Estimates, from a fitted model

# ML-estimated thermal conductivity [W/mK]; ML-estimated Debye temperature [K]
BaLiSF is 2.4 326
BaBiPbS$_3$F is 0.71 199
Tb6Bi2Co is 1.8 190
Cd$_{0.75}$Be$_{0.25}$S (P6$_3$mc, No. 186) is 3.5 261
palladium monochloride (PdCl) (F$\bar{4}$3m, No. 216) is 9 169
K$_3$Te$_2$F$_{15}$ is 1.3 180
NaLaZr2S6 is 1.2 282
C2/c Ga2S5 is 2.2 264
CeAgSn is 2.0 232
YAgW$_2$O$_8$ (C2/c, No. 15) is 2.0 313
DyTlS$_2$ is 1.3 209
Cs$_3$Bi$_2$I$_6$Br$_3$ (P$\bar{3}$m1, No. 164) is 0.21 111
HoAsS is 4.1 324
CdSiP$_{1.88}$Sb$_{0.12}$ is 9 346
NbHgSe$_2$ is 4.5 169
K$_{13}$YGe$_3$W$_2$O$_{20}$ is 1.0 297